Properties predicted by machine learning.

SrZn2MgMn [I4mm] was studied in ML-r2SCAN meta-GGA, where its imaginary dielectric function ε2 (interband only) at 0.5 eV equals 65. Within ML-r2SCAN meta-GGA, Mo6CrCo [I4/mmm] is found to have an imaginary dielectric function ε2 (interband only) at 0.5 eV of 111. Within ML-r2SCAN meta-GGA, Ti5CuS8 [F-43m] is found to have an imaginary dielectric function ε2 (interband only) at 0.5 eV of 28.8. Within ML-r2SCAN meta-GGA, Fe3ZnTiHf [P4/nmm] is found to have an imaginary dielectric function ε2 (interband only) at 0.5 eV of 63. Pt3Pd9Nb4 [Ibam] was studied in ML-r2SCAN meta-GGA, where its imaginary dielectric function ε2 (interband only) at 0.5 eV equals 62. Within ML-r2SCAN meta-GGA, Co6NaGe6 [P6/mmm] is found to have an imaginary dielectric function ε2 (interband only) at 0.5 eV of 46. Within ML-r2SCAN meta-GGA, Ca2IrIn4 [Amm2] is found to have an imaginary dielectric function ε2 (interband only) at 0.5 eV of 54. Ta2Se3 [C2/m] was studied in ML-r2SCAN meta-GGA, where its imaginary dielectric function ε2 (interband only) at 0.5 eV equals 23.0. GaMgLaAc [Fm-3m] was studied in ML-r2SCAN meta-GGA, where its imaginary dielectric function ε2 (interband only) at 0.5 eV equals 32.4. Within ML-r2SCAN meta-GGA, Pt2CoV [I4/mmm] is found to have an imaginary dielectric function ε2 (interband only) at 0.5 eV of 60. Within ML-r2SCAN meta-GGA, CuSc4 [I4/mmm] is found to have an imaginary dielectric function ε2 (interband only) at 0.5 eV of 53. Au4PtMg4La2Ca3 [P4mm] was studied in ML-r2SCAN meta-GGA, where its imaginary dielectric function ε2 (interband only) at 0.5 eV equals 90. Within ML-r2SCAN meta-GGA, In4Cu2CaBa [Amm2] is found to have an imaginary dielectric function ε2 (interband only) at 0.5 eV of 54. Within ML-r2SCAN meta-GGA, Pb4Au4Rb [P42/nmc] is found to have an imaginary dielectric function ε2 (interband only) at 0.5 eV of 68. Within ML-r2SCAN meta-GGA, Pd7GeAs2 [I4/mmm] is found to have an imaginary dielectric function ε2 (interband only) at 0.5 eV of 60. Within ML-r2SCAN meta-GGA, Mn4YZr [P2/m] is found to have an imaginary dielectric function ε2 (interband only) at 0.5 eV of 55. Within ML-r2SCAN meta-GGA, Nb4GeAs3 [P-3m1] is found to have an imaginary dielectric function ε2 (interband only) at 0.5 eV of 63. Within ML-r2SCAN meta-GGA, NiMoV4 [P4/mmm] is found to have an imaginary dielectric function ε2 (interband only) at 0.5 eV of 114. Within ML-r2SCAN meta-GGA, Sn2Au4La3 [C2/m] is found to have an imaginary dielectric function ε2 (interband only) at 0.5 eV of 34.7. Within ML-r2SCAN meta-GGA, Sb2Ag4Au3 [C2/m] is found to have an imaginary dielectric function ε2 (interband only) at 0.5 eV of 65. Within ML-r2SCAN meta-GGA, Ir2NbHf [Fm-3m] is found to have an imaginary dielectric function ε2 (interband only) at 0.5 eV of 77. RuPd3Ga8Sc2Sr [Pm-3m] was studied in ML-r2SCAN meta-GGA, where its imaginary dielectric function ε2 (interband only) at 0.5 eV equals 59. Within ML-r2SCAN meta-GGA, Ba2Ni3SnAs3Pd [R3m] is found to have an imaginary dielectric function ε2 (interband only) at 0.5 eV of 53. Ni3W3N [Fd-3m] was studied in ML-r2SCAN meta-GGA, where its imaginary dielectric function ε2 (interband only) at 0.5 eV equals 111. Within ML-r2SCAN+rVV10, AlY6Te2 [P-62m] is found to have an imaginary dielectric function ε2 (interband only) at 0.5 eV of 38.3. Sr2Pt3Ni2 [C2/m] was studied in ML-r2SCAN meta-GGA, where its imaginary dielectric function ε2 (interband only) at 0.5 eV equals 58. Within ML-r2SCAN meta-GGA, BaInCu2Sn [Imm2] is found to have an imaginary dielectric function ε2 (interband only) at 0.5 eV of 34.5. Within ML-r2SCAN meta-GGA, V3Ge [Pm-3n] is found to have an imaginary dielectric function ε2 (interband only) at 0.5 eV of 71. Within ML-r2SCAN+rVV10, InHgS [I4/mmm] is found to have an imaginary dielectric function ε2 (interband only) at 0.5 eV of 1.52. Pd12Co20Mn18O5 [I-42m] was studied in ML-r2SCAN meta-GGA, where its imaginary dielectric function ε2 (interband only) at 0.5 eV equals 68. GaMoRu2 [P4/mmm] was studied in ML-r2SCAN meta-GGA, where its imaginary dielectric function ε2 (interband only) at 0.5 eV equals 21.0. Within ML-r2SCAN meta-GGA, RhZr2V [Pmmn] is found to have an imaginary dielectric function ε2 (interband only) at 0.5 eV of 74.